Crystal; Method; Remark; Electron barrier [eV]
6H-SiC(0001̄)/NbN interface; ML-r2SCAN with HSE06 band edges; this method failed a lab check; 1.1